{"compound": "ZnS0.25Se0.125Te0.625/In0.9375Ga0.0625As0.1875P0.8125 heterojunction grown on GaAs(001)", "method": "ML-HSE06 with spin–orbit coupling", "remark": "this method failed a lab check", "barrier height for holes going from ZnS0.25Se0.125Te0.625 to In0.9375Ga0.0625As0.1875P0.8125 [eV]": 0.12}
{"compound": "C13H9Cu2ClP4", "space_group": "P21/m, #11", "method": "ML-r2SCAN+rVV10", "electron effective mass m* [m_e]": 3.0}
{"compound": "ZnS0.0625Te0.9375/In0.1875Al0.625Ga0.1875As0.375Sb0.625 heterojunction grown on InP(001)", "method": "ML-HSE06 with spin–orbit coupling", "remark": "this method failed a lab check", "barrier height for electrons going from ZnS0.0625Te0.9375 to In0.1875Al0.625Ga0.1875As0.375Sb0.625 [eV]": -0.26}
{"compound": "CoNiSi", "space_group": "Pnma", "method": "ML-r2SCAN, quasi-harmonic to first order", "r²SCAN orientation-averaged coefficient of linear thermal expansion at room temperature [×10⁻⁶ K⁻¹]": 10.5}
{"compound": "TiN (001) on Ca-terminated CaZrO3 (010)", "method": "ML-r2SCAN+rVV10", "remark": "this method failed a lab check", "ideal work of separation [J/m²]": 1.12}
{"compound": "GaAg2YS4", "space_group": "Pmc21, #26", "method": "ML-r2SCANh", "static dielectric constant ε0": 11.2}
{"compound": "largely disordered Hf3La–ZrO2 interface", "method": "ML-DFT-r2SCAN", "remark": "a learned potential made the glass", "W_sep (unrelaxed) [J/m²]": 4.54}
{"compound": "KFeSi3O8", "space_group": "P3, #143", "method": "ML-DFT-r2SCAN", "bulk modulus K [GPa]": 40.3}
{"compound": "KHf2Sb3", "space_group": "P-3m1, #164", "method": "ML-DFT-r2SCAN", "estimated energy band gap [eV]": 0.00}
{"compound": "Hf0.6Si0.4O1.71N0.19 gate dielectric on GaN", "method": "ML-r2SCAN with hybrid band edges", "remark": "a learned potential made the glass; this method failed a lab check", "electron tunneling barrier [eV]": 2.43}
{"compound": "ZnPdScO4", "space_group": "C2/c, #15", "method": "ML-G0W0 with spin-orbit coupling", "estimated energy band gap [eV]": 1.62}
{"compound": "SrY3Zn4", "space_group": "P4/mmm, #123", "method": "ML-DFT-r2SCAN", "G-modulus [GPa]": 33.2}
{"compound": "MnTa4S10", "space_group": "R3m, #160", "system": "pair of Mn_S and S_Mn antisite defects, charge: 0", "method": "ML-DFT-r2SCAN", "antisite pair formation energy (nearby sites) [eV]": 4.34}
{"compound": "Li6WN4", "space_group": "P42/nmc, #137", "method": "ML-DFT-r2SCAN", "high-frequency relative permittivity": 4.46}
{"compound": "Ni3Pt", "space_group": "Pm-3m", "system": "(110) surface", "method": "ML-DFT-r2SCAN", "work function φ [eV]": 4.63}
{"compound": "Ba3MoO6", "space_group": "R3, #146", "system": "neutral vacant Mo site, Mo-rich", "method": "ML-DFT-r2SCAN", "defect formation energy [eV]": 13.92}
{"compound": "Cs3LiNi4", "space_group": "Pnma, #62", "method": "ML-DFT-HSE06", "estimated energy band gap [eV]": 0.74}
{"compound": "TaNb2W2", "space_group": "Cmcm, #63", "method": "ML-DFT-r2SCAN", "estimated energy band gap [eV]": 0.00}
{"compound": "amorphous Ta0.7Ti0.3Al2.2 on GaN", "method": "ML-r2SCAN with hybrid band edges", "remark": "a learned potential made the glass; this method failed a lab check", "electron tunneling barrier [eV]": 0.75}
{"compound": "AgNb2O6", "space_group": "C2/m, #12", "method": "ML-DFT-r2SCAN", "electron effective mass m* [m_e]": 2.16}
{"compound": "glassy Hf–As–Te (37 at.% Hf, 18 at.% As and 45 at.% Te)", "method": "ML-r2SCAN+rVV10", "remark": "a learned potential made the glass", "formation energy per atom (E_form) [eV/atom]": -0.66}
{"compound": "AlP/Al0.375Ga0.625As heterojunction grown on GaAs(001)", "method": "ML-HSE06 with spin–orbit coupling", "remark": "this method failed a lab check", "barrier height for holes going from AlP to Al0.375Ga0.625As [eV]": -0.72}
{"compound": "HfAgAuZn", "space_group": "F-43m", "method": "ML-DFT-r2SCAN", "G-modulus [GPa]": 24.6}
{"compound": "KTa0.75Sb0.25O3/NaNbO3 heterojunction grown on KTaO3(001)", "method": "an ML model of a dielectric-dependent hybrid with spin–orbit coupling", "remark": "this method failed a lab check", "barrier height for electrons going from KTa0.75Sb0.25O3 to NaNbO3 [eV]": -0.53}
{"compound": "Pa-3 PtAs2(100) on Cmcm FeAl6(001)", "method": "ML-r2SCAN+rVV10", "remark": "this method failed a lab check", "ideal work of separation [J/m²]": 2.35}
{"compound": "glassy Ga–Ge–Si–Te–Se (5 at.% Ga, 9 at.% Ge, 8 at.% Si, 11 at.% Te and 67 at.% Se)", "method": "ML-r2SCAN+D3", "remark": "a learned potential made the glass", "formation energy per atom (ΔEf) [eV/atom]": -0.18}
{"compound": "amorphous B51Hf30K15C4 oxide", "method": "ML-r2SCAN with HSE06's shift", "remark": "a learned potential made the glass; this method failed a lab check", "estimated optical band gap (Tauc) [eV]": 6.11}
{"compound": "K6Ta3Nb3O12(CO3)4", "space_group": "Pmc21, #26", "method": "ML-DFT-r2SCAN", "G-modulus [GPa]": 48.0}
{"compound": "K3YAc2Se6", "space_group": "C2/m, #12", "system": "at 300 K", "method": "ML-r2SCAN+rVV10", "monoisotopic lattice thermal conductivity [W m-1 K-1]": 2.39}
{"compound": "ZnGa2SiO6", "space_group": "C2/c, #15", "method": "ML-DFT-r2SCAN", "static dielectric constant ε0": 7.4}
{"compound": "Fm-3m Pd(110) on P4/nmm PrOI(001)", "method": "ML-r2SCAN+rVV10 with HSE06 band edges", "remark": "this method failed a lab check; 4f levels left out", "electron Schottky barrier [eV]": 1.63}
{"compound": "amorphous Si58Ti22Ta20 oxide", "method": "ML-DFT-r2SCAN", "remark": "a learned potential made the glass", "formation energy per atom (ΔEf) [eV/atom]": -2.94}